Task: estimate the ML-DFT (r2SCAN) result for Y2Bi4Se9 (yttrium bismuth selenide) [P-1].
Answer: static ε_r 41

Task: estimate the ML-r2SCAN+U and HSE06 result for HfVO4 [P2/c].
Answer: static ε_r 23

Q: What does ML-DFT (r2SCAN) give for TiHf3O8 (titanium hafnium oxide) [P1]?
A: The static ε_r is 25.

Task: estimate the ML-r2SCAN and r2SCAN+rVV10 result for CsRbAs2Pb2S4O4 [P2_1].
Answer: static ε_r 12

Task: estimate the ML-r2SCAN and HSE06 result for Bi3NpSrNa2O12 [P-31c].
Answer: static ε_r 14

Q: What does ML-DFT (r2SCAN) give for Sr2InTaO6 (strontium indium tantalum oxide) [I4/m]?
A: The static ε_r is 25.

Q: What does ML-hybrid DFT (HSE06) give for Ca4ZnO5 (calcium zinc oxide) [C2/m]?
A: The static ε_r is 27.

Task: estimate the ML-r2SCAN+U and HSE06 result for CoBi2O4 (cobalt bismuth oxide) [Fd-3m].
Answer: static ε_r 33

Q: What does ML-r2SCAN and r2SCAN+rVV10 give for Tl2MgSnTe4 [I-42m]?
A: The static ε_r is 27.

Q: What does ML-DFT (r2SCAN) give for MnLaSbO6 [P1]?
A: The static ε_r is 16.

Q: What does ML-DFT (r2SCAN) give for SnTiO4 (tin titanium oxide) [I4_1/a]?
A: The static ε_r is 33.

Q: What does ML-r2SCAN+U, with HSE06's ε∞ give for AlVO4 [C2/m]?
A: The static ε_r is 19.

Q: What does ML-DFT (r2SCAN) give for W6In3Rb2CsO24 [P2_1]?
A: The static ε_r is 11.

Task: estimate the ML-r2SCAN and r2SCAN+rVV10 result for Zr14Hf7Si5Se6S46 [P2].
Answer: static ε_r 14

Task: estimate the ML-DFT (r2SCAN) result for delta-lanthanum metaborate.
Answer: static ε_r 12

Q: What does ML-PBEsol+U give for K6RaZrMn4O2F16 [I4/mmm]?
A: The static ε_r is 15.